Estimated by a model fitted to DFT

Al₃Sc(111)–Na₂O(111) (antifluorite structure) interface / ML-estimated r2SCAN+rVV10 (remark: this method failed a lab check: a work of adhesion's change between two substrates) / work of separation: 0.5 J/m²
tetragonal Ag₂ZnSnS₄(001) with a cubic TbN(100) overlayer / ML-estimated r2SCAN+rVV10 / work of separation: 1 J/m²